Estimates for ideal, clean interfaces

PtCoO₂(0001) (R-3m)/Li(100) (Im-3m) interface by ML-predicted r²SCAN+rVV10 → work of separation per unit area 5.2 J m⁻²
P-3m1 MgBe2N2(0001) on R3m InSe(0001) by ML-predicted r²SCAN+rVV10 → work of separation per unit area 0.28 J m⁻²